Neural-network predictions (not calculations).

Compound & Symmetry & Theory & G [GPa] \\
\hline
MgNiRhAs & F4̄3m & ML-DFT (r2SCAN) & 24.9 \\
Heusler ScNi₂Al & - & ML-DFT (r2SCAN) & 65 \\